{"formula": "Ca2SbOsO6", "sg": "R-3", "case": "(01-18) surface", "xc": "ML-r2SCAN+U", "surface energy [J/m²]": 1.02}
{"formula": "AsFe2O4", "sg": "Pnnm, orthorhombic", "case": "(010) slab", "xc": "ML-DFT (r2SCAN)", "ionization potential [eV]": 4.33}
{"formula": "BeCo2OZr3", "sg": "Fd-3m, cubic", "xc": "ML-DFT (r2SCAN)", "formation energy [eV per atom]": -0.99}
{"formula": "Co2Cu4SiMoPd10", "sg": "Cm", "xc": "ML-DFT (r2SCAN)", "formation energy [eV per atom]": -0.12}
{"formula": "PbTi0.75Zr0.25O3–Bi0.5Y0.5GaO3 heterointerface, strained to CaTiO3 (001)", "xc": "an ML model of a dielectric-dependent hybrid+SOC", "remark": "this method failed a lab check", "electron barrier from the first layer into the second [eV]": 1.81}
{"formula": "Mg2AuAl", "sg": "P21", "xc": "ML-DFT (r2SCAN)", "formation energy [eV per atom]": -0.37}
{"formula": "AsNNiSr2", "sg": "P4/mmm, tetragonal", "xc": "ML-DFT (r2SCAN)", "formation energy [eV per atom]": -0.84}
{"formula": "non-crystalline Ta0.55Li0.24Hf0.21O1.915", "xc": "ML-r2SCAN+rVV10", "remark": "a learned potential made the glass", "formation energy [eV/atom]": -3.10}
{"formula": "non-crystalline As0.21Sb0.31P0.48", "xc": "ML-r2SCAN+rVV10", "remark": "a learned potential made the glass", "formation energy [eV/atom]": 0.12}
{"formula": "Er4Se5Y2", "sg": "P6_3/mcm, hexagonal", "xc": "ML-DFT (r2SCAN)", "bulk modulus [GPa]": 83}
{"formula": "Li4CdS3", "sg": "C2/m", "xc": "ML-HSEsol", "formation energy [eV per atom]": -1.25}
{"formula": "TiAl/AlN(10-10)", "xc": "ML-DFT (r2SCAN)", "interface energy [J/m²]": 1.90}
{"formula": "Lu2PtGe6", "sg": "C2/m", "case": "(221) surface", "xc": "ML-DFT (r2SCAN)", "work function [eV]": 4.27}
{"formula": "AgKO2Rb2", "sg": "Pnnm, orthorhombic", "xc": "ML-DFT (r2SCAN)", "mean electron effective mass [electron masses]": 0.81}
{"formula": "CdCsSe3Y", "sg": "Cmcm, orthorhombic", "case": "neutral selenium vacancy (VSe), in the selenium-rich limit", "xc": "ML-r2SCAN+rVV10", "formation energy [eV]": 2.78}
{"formula": "B3Be4LaO10", "sg": "P1, triclinic", "xc": "ML-DFT (r2SCAN)", "remark": "without LO-TO splitting", "highest zone-center phonon frequency [cm⁻¹]": 1366}
{"formula": "YZrRe2Os2", "sg": "Cmc21", "xc": "ML-DFT (r2SCAN)", "plasma frequency [eV]": 2.79}
{"formula": "BiScO3–SrSnO3 heterointerface, strained to LaScO3 (001)", "xc": "an ML model of a dielectric-dependent hybrid+SOC", "remark": "this method failed a lab check", "hole barrier from the first layer into the second [eV]": 1.37}
{"formula": "ScZn/Si(110)", "xc": "ML-r2SCAN with HSE06 band edges", "remark": "this method failed a lab check", "electron barrier [eV]": 0.25}
{"formula": "AlOZr2", "sg": "P6_3/mmc, hexagonal", "case": "(11-24) slab", "xc": "ML-BEEF-vdW, on RPBE's structures", "adsorption energy of H by BEEF-vdW [eV]": -0.92}
{"formula": "monolayer WSe2/VSe2 interface", "xc": "ML-r2SCAN+rVV10 with HSE06 band edges", "remark": "this method failed a lab check", "electron barrier [eV]": 1.56}
{"formula": "O5SnZr2", "sg": "Pnma, orthorhombic", "case": "niobium incorporated on the zirconium sublattice (NbZr)", "xc": "an ML model of the study of a defect (r2SCAN+rVV10, against HSE06's band edges)", "remark": "further charges may be stable", "defect's formation energy in mid-gap, under the growth that favours it [eV]": 0.92}
{"formula": "CdMg4Na4Te9Zn2", "sg": "C2, monoclinic", "xc": "ML-r2SCAN+rVV10", "hole mass [m_e]": 0.99}
{"formula": "amorphous Si74Ca22Al4 oxide", "xc": "ML-DFT (r2SCAN)", "remark": "a learned potential made the glass", "static dielectric constant": 5.93}
{"formula": "amorphous Si54Al34Ti12 oxynitride with 10% N", "xc": "an ML model of a learned potential", "density [g/cm³]": 2.59}
{"formula": "Pt alloyed with Hf (T = 450 K)", "xc": "ML-DFT (r2SCAN)", "free energy of segregation to grain boundaries [eV]": -0.09}
{"formula": "BiO6TaZr", "sg": "P312, trigonal", "xc": "ML-PBE0", "static dielectric constant": 73}
{"formula": "Co2CuTi4", "sg": "Fd-3m, cubic", "xc": "ML-DFT (r2SCAN)", "remark": "without LO-TO splitting", "highest zone-center phonon frequency [cm⁻¹]": 304}
{"formula": "N7Sc8", "sg": "Fm-3m, cubic", "xc": "ML-DFT (r2SCAN)", "resistivity at 300 K [μΩ cm]": 20.2}
{"formula": "Cl6GeTlY", "sg": "R3, rhombohedral", "xc": "ML-r2SCAN+rVV10", "mean electron effective mass [electron masses]": 2.15}
{"formula": "CaIn2O2Te2", "sg": "Cccm, orthorhombic", "xc": "ML-DFT (r2SCAN)", "static dielectric constant": 19.0}
{"formula": "cubic GaN(100)/tetragonal NaMgAs(101) interface", "xc": "ML-r2SCAN+rVV10 with HSE06 band edges", "valence offset (film less substrate) [eV]": -0.74}